# Approximate values from a learned model for known or invented materials

Cr/Ga2AsP(001); ML-r2SCAN; interface energy: 1.52 J/m²
PtAl2 on Si(111), with segregated Sb; ML-r2SCAN; interface energy: 0.89 J/m²
Ti4P3 on InP(110); ML-r2SCAN; interface energy: 0.86 J/m²
ZrC/CdZnTe2(001); ML-r2SCAN; interface energy: 0.57 J/m²
YIn3/Ga2AsP(001); ML-r2SCAN; interface energy: 0.18 J/m²
Ti2AlC/O-terminated diamond(111); ML-r2SCAN; interface energy: -7.00 J/m²
Nb3Pt/InAs(001); ML-r2SCAN; interface energy: 0.62 J/m²
CaSi/BAs(001); ML-r2SCAN; interface energy: -0.25 J/m²
AuGa/CdSe(10-10); ML-r2SCAN; interface energy: 0.50 J/m²
ScNi/6H-SiC(000-1); ML-r2SCAN; interface energy: 1.08 J/m²
Pd2Ga/GaAs(001); ML-r2SCAN; interface energy: 0.94 J/m²
Y2C/CdTe(001); ML-r2SCAN; interface energy: -1.09 J/m²
NbAu2/4H-SiC(000-1); ML-r2SCAN; interface energy: 1.78 J/m²
Hf5Ge3/ZnS(110); ML-r2SCAN; interface energy: 0.09 J/m²
FeNi/AlP(001); ML-r2SCAN; interface energy: 1.82 J/m²
HfSi on InAlAs2(001); ML-r2SCAN; interface energy: 0.87 J/m²